Estimated by a model fitted to DFT

- wurtzite BeO (P63mc), Lu on Be's site next to Sc on Be's site: estimated HSE06 binding energy (positive if they attract) (Lu_Be(-1) + Sc_Be(-1) → Lu_Be–Sc_Be(-2)) 1.66 eV
- CdTe (F-43m), carbon interstitial migration, zinc-blende, charge state 0: estimated r2SCAN migration barrier 0.77 eV
- wurtzite GaN (P63mc), interstitial nitrogen complexed with lithium at an interstitial site: ML-predicted HSE06 (remark: shallow levels aren't counted) transition level below conduction band (+1/0) 1.48 eV
- wurtzite AlN, substitutional germanium on the aluminum site complexed with substitutional iron on the aluminum site: ML-HSE06 binding energy (positive if they attract) (Fermi level at mid-gap) 0.02 eV
- monoclinic O2Zr, substitutional tantalum on the zirconium site complexed with substitutional arsenic on the oxygen site: ML-HSE06 (remark: shallow levels aren't counted) transition level above valence band (0/-1) 4.75 eV
- 4H-CSi, substitutional nickel on the carbon site complexed with substitutional arsenic on the silicon site: surrogate HSE06 binding energy (positive if they attract) (Fermi level at the conduction band's bottom) 1.7 eV
- monoclinic HfO2 (P21/c), lithium at an interstitial site complexed with substitutional copper on the hafnium site: ML-HSE06 (remark: shallow levels aren't counted) transition level above valence band (-1/-2) 2.74 eV
- zinc-blende AlAs, substitutional sulfur on the arsenic site complexed with substitutional gallium on the aluminum site: surrogate HSE06 binding energy (positive if they attract) (between neutral defects) 0.1 eV
- cubic AsGa, gallium vacancy complexed with substitutional fluorine on the arsenic site: estimated HSE06 (remark: shallow levels aren't counted) transition level above valence band (0/-1) 0.25 eV
- alpha-Al2O3 (R-3c), substitutional tantalum on the aluminum site complexed with substitutional boron on the aluminum site: ML-HSE06 (remark: shallow levels aren't counted) transition level above valence band (+2/+1) 4.78 eV
- diamond cubic Si (Fd-3m), nitrogen at an interstitial site complexed with an aluminum substitutional: ML-estimated HSE06 binding energy (positive if they attract) (Al_Si(-1) + N_i(+1) → Al_Si–N_i(0)) 1.15 eV
- cubic AsB, sodium at an interstitial site complexed with substitutional tantalum on the boron site: ML-predicted HSE06 (remark: shallow levels aren't counted) transition level above valence band (+2/+1) 0.69 eV